Provenance: each value below was estimated by a machine-learned model emulating the named method, and none was calculated or measured. Some random noise has been added.

The binding energy (positive if they attract) (between neutral defects) obtained with ML-predicted DFT-HSE06 for Te on O's site next to interstitial B in theta-Al2O3 (C2/m) is -0.4 eV.
In the case of a vacancy of Ge next to Br on Si's site in zinc-blende SiGe (F-43m, an ordered alloy), the binding energy (energy released on pairing) for neutral defects from ML-predicted DFT-HSE06 is 2.8 eV.
With ML-predicted DFT-r2SCAN, the interface segregation energy (lowest-energy interface site minus semiconductor bulk site) for the In-on-Si substitution at an interface site in the a-SiO₂/Si (001) stack (remark: an idealized interface; a learned potential made the glass) is -0.33 eV.
For reference, the ML-predicted DFT-r2SCAN segregation energy per atom (most stable interface position minus a position inside the semiconductor) for Mg on a host lattice site at the SiGe₃ (001) face beneath a layer of a-Hf₀.₇Ga₀.₃O₁.₈₅ (remark: an idealized interface; a learned potential made the glass) is about -0.3 eV.
The ML-predicted DFT-HSE06 association energy for neutral defects (energy released on pairing) for Ba on Ge's site next to interstitial W in zinc-blende SiGe (F-43m, an ordered alloy) is about 2.91 eV.
Question: For Mo (110) on Mo-ended cubic perovskite-type SrMoO₃ (001) with 4.8e14 Si atoms per square centimetre where the two meet (remark: this method has passed no lab check, and failed one on pairs that react), what is the film-substrate work of separation (including relaxation, with the impurity remaining on the surface where it is more stable) in ML-predicted r²SCAN+rVV10? Answer: 1.9 J m⁻².
The ML-predicted DFT-HSE06 functional places the binding energy (positive if they attract) (between neutral defects) for a P–Sn defect pair (P_Ge–Sn_Ge) in diamond-cubic Ge at about 0.57 eV.
For the incremental binding energy (separate cluster and interstitial minus the combined complex, all neutral) for the W interstitial added to the dopant-decorated vacancy P3V in Si, the ML-predicted DFT-HSE06 value is about 2.35 eV.
In ML-predicted DFT-r2SCAN, the segregation energy (minimum dopant energy over interface sites minus its energy within the semiconductor) associated with the Mg_Si substitutional defect at the W/Si (111) interface (remark: an idealized interface) is about -2.6 eV.
The segregation energy (dopant energy at the best interface site minus that inside the semiconductor) for Sc at an interstitial site at the boundary between SiGe (001) and a film of HfMo₂ (remark: an idealized interface), according to ML-predicted DFT-r2SCAN, is -2.9 eV.
Turning to Ru (0001) deposited over an amount of O equivalent to 0.36 ML on Si₃N₄ (10-10) (β-silicon nitride type) (remark: this method failed its lab check), the ML-predicted r²SCAN+rVV10 separation energy per unit area (after relaxation, impurity kept on the side that minimizes the energy) amounts to 1.6 J m⁻².
[ML-predicted DFT-HSE06] The complex binding energy (sum of the two neutral formation energies minus that of the neutral pair) for monolayer MoSe₂ containing a single Sb atom replacing Se and a single Cr atom replacing Mo as nearest neighbours is 1.10 eV.
If you need the association energy (> 0 is attractive) for neutral defects for Au on Ca's site next to H on F's site in CaF2 (Fm-3m), ML-predicted DFT-HSE06 gives 2.31 eV.
